Rough figures, taken from calculations and perturbed at random

Q: What does approximate r2SCAN give for As_i in the -1 charge state in Cu2O (cuprite) (remark: The lowest form's or the saddle's largest moves, in the smaller cell and then in HSE06, add up to over 0.8 Å, so HSE06's value is less sure)?
A: The rate-limiting migration barrier (in all three dimensions) is 1.16 eV.

Task: estimate the approximate r2SCAN result for Ga_Ti + V_Ti complex in the -5 charge state in anatase TiO2 (remark: The guest and the vacancy have formal charges of one sign, so they may repel, and be kept together only by the definition).
Answer: energy barrier for diffusion (excluding formation) (along [0 1 0]) 1.65 eV

Task: estimate the approximate r2SCAN result for Se_S with a neighbouring V_S [+2] in ZnS (space group F-43m) (zinc-blende).
Answer: energy barrier for diffusion (excluding formation) (in all three dimensions) 2.1 eV

Task: estimate the approximate r2SCAN result for interstitial N in fcc Au.
Answer: migration barrier (in all three dimensions) 0.57 eV

Q: What does approximate HSE06 give for F_int with charge -1 in Sc2O3 (space group Ia-3) (bixbyite)?
A: The hopping barrier for long-range diffusion (in all three dimensions) is 1.79 eV.

Task: estimate the approximate r2SCAN result for Fe migration by the interstitial mechanism in SiO2 (space group P3221) (α-quartz, charge +1, unpaired electrons: 3).
Answer: energy barrier for diffusion (excluding formation) (along [0 0 1]) 0.63 eV

Q: What does approximate r2SCAN give for W_Ge + V_Ge complex, q = -2 in GeO2 (space group P42/mnm) (rutile)?
A: The diffusion barrier (along [0 0 1]) is 4.12 eV.

Task: estimate the approximate HSE06 result for Zr(In) diffusing via V(In) carrying total charge -2 in InP (zinc-blende).
Answer: migration enthalpy (in all three dimensions) 2 eV